Approximate values from a learned model for known or invented materials (not calculations).

ML-r²SCAN run on triclinic CuB2S4O16 in P-1, triclinic, (100) surface plane, from the bulk band edges finished: E_vac − E_VBM = 8.95 eV
ML-r²SCAN run on Na3BiSiO4(CO3) in P21/m, (001) surface, from the bulk band edges finished: E_vac − E_VBM = 5.33 eV